ML-HSE06 hybrid DFT predicts that Ba2NpRb3Se6 (C2/m, No. 12) has a predicted band gap of 1.32 eV.
ML-r2SCAN with HSE06's shift predicts that amorphous La93Si7 oxide (remark: a learned potential made the glass; this method failed a lab check) has a predicted Tauc gap of 4.98 eV.
ML-r2SCAN meta-GGA predicts that amorphous Ta13.8W7.2Ge4.9Ti2.9O71.3 (remark: a learned potential made the glass) has a static dielectric constant of 14.0.
ML-r2SCAN meta-GGA gives a neutral Ba vacancy in BaPdSb (P63/mmc) (Ba-rich) a formation energy of 4.48 eV.
ML-r2SCAN+rVV10 gives CaNi3Sn3Sr2 (I4/mmm, No. 139) a bulk modulus of 58 GPa.
ML-RPBE predicts that Nb2O7Tm2(111) (Fd-3m, No. 227) has an adsorption energy of O by RPBE of -1.64 eV.
ML-r2SCAN+rVV10 with HSE06 band edges predicts that cubic silver(111) on cubic Bi12GeO20(100) (remark: this method failed a lab check) has an electron barrier of 0.83 eV.
ML-r2SCAN with HSE06 band edges predicts that an Al-for-Sc substitution (Al_Sc) in C3Sc4 (I-43d, No. 220) (remark: further charges may be stable) has a transition level above valence band (+1/0) of 0.01 eV.
ML-r2SCAN+rVV10 with HSE06 band edges predicts that the cubic aluminum arsenide (100)/cubic barium magnesium tungstate (111) heterointerface has a valence offset (film less substrate) of 3.22 eV.
ML-HSE06 hybrid DFT predicts that AlBH16O4Ra11 (P2_1, No. 4) has a predicted band gap of 1.67 eV.
ML-r2SCAN with HSE06 band edges gives H at an interstitial site (H_i) in B9CaLi (C2/m, No. 12) (remark: further charges may be stable) a transition level above valence band (+1/0) of 1.14 eV.
an ML model of a dielectric-dependent hybrid+SOC gives potassium tantalate/strontium hafnate on a (001) BiScO3 substrate (remark: this method failed a lab check) a hole barrier from the first layer into the second of 0.36 eV.